Approximate values: calculated results with some random noise added.

The approximate r2SCAN+rVV10 result for the ideal work of separation of the YLF(101)/tin(100) interface (remark: this method failed a lab check: a work of adhesion's change between two substrates) is 0.2 J/m2.
Estimated pair binding energy ((Ba_{Hf}-Si_{Hf})× from Ba_{Hf}× + Si_{Hf}×, isolated defects minus complex) for silicon incorporated on the hafnium sublattice paired with barium incorporated on the hafnium sublattice in baddeleyite-type HfO₂ (remark: the host may rearrange around Ba_Hf–Si_Hf(0); the host may rearrange around Ba_Hf(0)) (approximate r²SCAN): 2.07 eV.
The predicted unrelaxed work of separation W_sep for monolayer germanium selenide/titanium ditelluride, using approximate r2SCAN+rVV10, is 0.49 J/m2.
What does approximate r²SCAN give for the dopant energy at the interface relative to that in bulk Si₀.₇₅Ge₀.₂₅ of the Si₀.₇₅Ge₀.₂₅/Si(001) interface containing Br interstitials (1.69×10¹⁴ per cm²) (remark: the alloy is an ordered stand-in)? 0.09 eV.
Applied to a ScPd/F-terminated diamond(001) Schottky contact (remark: this method failed its lab check), approximate r2SCAN with HSE06 band edges gives the p-type Schottky barrier height as 5.01 eV.
The value we adopt for the approximate HSE pair binding energy (neutral defects, isolated defects minus complex) of C on Si's site next to Si on C's site in 4H-SiC (P63mc) is about 2.54 eV.
The approximate HSE data give the dopant energy at the interface relative to that in bulk GaSb for C in place of Sb at the interface of InAs on GaSb(001) (1.33×10¹⁴ per cm²) as about -0.05 eV.
The predicted diffusion activation energy Q for migration of the Sn_{Ti}–V_{Ti} pair in hcp Ti, using approximate r²SCAN, is about 3.32 eV.
The approximate r²SCAN data give the change in the band offsets of Al₀.₂₅Ga₀.₇₅As relative to GaAs for bismuth occupying the arsenic site at the boundary between the Al₀.₂₅Ga₀.₇₅As layer and the underlying GaAs(001) (0.78×10¹⁴ per cm²) as -0.01 eV.
When zirconium incorporated on the silicon sublattice paired with gallium incorporated on the silicon sublattice in low quartz (SiO₂) is treated with approximate PBE0, the pair binding energy ((Ga_{Si}-Zr_{Si})′ from Ga_{Si}′ + Zr_{Si}×, isolated defects minus complex) is -0.2 eV.
Checked the approximate HSE pair binding energy (neutral defects, isolated defects minus complex) for F on O's site next to Y on Al's site in alpha-Al2O3 (R-3c) and got 1.9 eV.
With the approximate r2SCAN (Ansatz, unrelaxed) functional, the electron barrier height shift for substitutional As on Si site 1 (2 Ge and 2 Si neighbors) in layer 1 of the a-Ti₀.₅₀(Si,Ge)0.50/Si₀.₅Ge₀.₅ interface (sample 12) works out to about -0.50 eV.
Turning to La on Zr's site next to Sr on Hf's site in HfZrO4 (Pc, an ordered alloy), the approximate PBE0 (-/0) defect level above the top of the valence band amounts to about 1.66 eV.
Evaluating the conduction band discontinuity ΔEc (positive if higher in SnS₂) for tin disulfide/In2Se3-tet bilayer with approximate r2SCAN+rVV10 with HSE06 band edges gives -0.8 eV.
The table lists the approximate HSE (+/2+) defect level below the bottom of the conduction band for an oxygen-site vacancy paired with calcium incorporated on the aluminum sublattice in sapphire (Al₂O₃) as about 7.48 eV.
